Surrogate-model predictions

trigonal praseodymium oxyselenide (0001)/orthorhombic germanium monosulfide (001) interface / ML-r2SCAN+rVV10 / W_sep 0.5 J/m²
trigonal CaZn2P2 (0001)/cubic boron arsenide (111)B interface / ML-r2SCAN+rVV10 / W_sep 1.7 J/m²